Output of a DFT surrogate.

ML-DFT-r2SCAN run on SmYMg2Co2Ge2 in P-62m, No. 189 finished: resistivity times mean free path along best axis = 36.0 ×10⁻¹⁶ Ω m²
ML-DFT-r2SCAN run on Ta4Nb2CuO in P-6m2, No. 187 finished: resistivity times mean free path along best axis = 10.9 ×10⁻¹⁶ Ω m²
ML-r²SCAN+rVV10 run on Zr8SnBi5 in I-4, No. 82 finished: resistivity times mean free path along best axis = 26.9 ×10⁻¹⁶ Ω m²
ML-DFT-r2SCAN run on CaZnIn4 in Cmcm, No. 63 finished: resistivity times mean free path along best axis = 14.5 ×10⁻¹⁶ Ω m²
ML-DFT-r2SCAN run on Sr6LaTa2Si18 in P-1 finished: resistivity times mean free path along best axis = 36.3 ×10⁻¹⁶ Ω m²
ML-DFT-r2SCAN run on Nb4Al6Zn4Ga5Ag2 in C2/c finished: resistivity times mean free path along best axis = 19.4 ×10⁻¹⁶ Ω m²
ML-DFT-r2SCAN run on U2Co3Ge3Pt16 in P-1, No. 2 finished: resistivity times mean free path along best axis = 20.2 ×10⁻¹⁶ Ω m²
ML-DFT-r2SCAN run on Be3Fe2Cu16Pt24 in Cm, No. 8 finished: resistivity times mean free path along best axis = 13.5 ×10⁻¹⁶ Ω m²
ML-DFT-r2SCAN run on Zr5Ga5CuOs in Pnnm, No. 58 finished: resistivity times mean free path along best axis = 21.1 ×10⁻¹⁶ Ω m²
ML-DFT-r2SCAN run on Zn2InSi in Cmcm, No. 63 finished: resistivity times mean free path along best axis = 10.9 ×10⁻¹⁶ Ω m²
ML-DFT-r2SCAN run on Rh4AlGe in C2/m, No. 12 finished: resistivity times mean free path along best axis = 8.2 ×10⁻¹⁶ Ω m²
ML-DFT-r2SCAN run on HfV5Ag3Ge6Au6 in R3m, No. 160 finished: resistivity times mean free path along best axis = 39.0 ×10⁻¹⁶ Ω m²
ML-r²SCAN+rVV10 run on La4BiS2 in Cmcm, No. 63 finished: resistivity times mean free path along best axis = 27.4 ×10⁻¹⁶ Ω m²
ML-DFT-r2SCAN run on Ag2Pd4Pt2P in I4/mmm, No. 139 finished: resistivity times mean free path along best axis = 13.2 ×10⁻¹⁶ Ω m²
ML-DFT-r2SCAN run on La32Al7ZnIr24 in Cmc2_1, No. 36 finished: resistivity times mean free path along best axis = 34.2 ×10⁻¹⁶ Ω m²
ML-DFT-r2SCAN run on Eu3Li2 in R-3, No. 148 finished: resistivity times mean free path along best axis = 48.5 ×10⁻¹⁶ Ω m²
ML-DFT-r2SCAN run on Ca2Ni7AlP3 in I-4m2, No. 119 finished: resistivity times mean free path along best axis = 11.0 ×10⁻¹⁶ Ω m²
ML-DFT-r2SCAN run on SrSc11In2Ni2Pt8 in P4/nmm, No. 129 finished: resistivity times mean free path along best axis = 11.8 ×10⁻¹⁶ Ω m²
ML-DFT-r2SCAN run on BaAuSn2 in C2/c finished: resistivity times mean free path along best axis = 22.4 ×10⁻¹⁶ Ω m²
ML-DFT-r2SCAN run on Sc5RuGe4 in P4/mmm finished: resistivity times mean free path along best axis = 16.8 ×10⁻¹⁶ Ω m²
ML-r²SCAN+rVV10 run on CaSbSe in P2_1/m, No. 11 finished: resistivity times mean free path along best axis = 35.9 ×10⁻¹⁶ Ω m²
ML-DFT-r2SCAN run on Zr3Al4AgPbAuC2 in P3m1, No. 156 finished: resistivity times mean free path along best axis = 19.4 ×10⁻¹⁶ Ω m²
ML-DFT-r2SCAN run on Ca3Sc6Zn6Cu8 in R3, No. 146 finished: resistivity times mean free path along best axis = 20.2 ×10⁻¹⁶ Ω m²
ML-r²SCAN+rVV10 run on Ta2IrS6 in C2/m, No. 12 finished: resistivity times mean free path along best axis = 16.8 ×10⁻¹⁶ Ω m²